| crystal | symmetry | functional | phonon-limited resistivity at 300 K [μΩ cm] |
|---|---|---|---|
| Ti4MoRe5 | P4/mmm | ML-r2SCAN meta-GGA | 7.3 |
| tetragonal Hf4SeGe | I422 | ML-r2SCAN meta-GGA | 37.2 |
| Sc8Cu9Ge27Au4 | Cmc21 | ML-r2SCAN meta-GGA | 58 |
| cubic V2FeO4 | Fd-3m | ML-DFT (PBEsol) | 69 |
| ScMnP | Pnma | ML-r2SCAN meta-GGA | 106 |
| orthorhombic Mn5Ge | Cmmm | ML-DFT (PBEsol) | 58 |
| Ti2AlY | R3m | ML-r2SCAN meta-GGA | 82 |
| tetragonal Tb8Y12Si6P9S5 | P4/nmm | ML-r2SCAN meta-GGA | 31.7 |
| YAu3Al3 | P21/m | ML-DFT (PBEsol) | 25.0 |
| hexagonal Zr15Mn4Bi9As2Pt3 | P6_3/mcm | ML-r2SCAN meta-GGA | 135 |
| cubic Li2YGa | F-43m | ML-r2SCAN meta-GGA | 60 |
| cubic In2BC3S6 | P-43m | ML-DFT (PBEsol) | 92 |
| orthorhombic Ca2Ni4Ir21Rh3 | Immm | ML-DFT (PBEsol) | 44.9 |
| tetragonal Ta5Nb4W | P4/mmm | ML-r2SCAN meta-GGA | 17.0 |
| orthorhombic CuCaSb2 | Cmcm | ML-PBEsol+SOC | 24.8 |
| Mn4Ga5Al4Si2 | P-1 | ML-r2SCAN meta-GGA | 73 |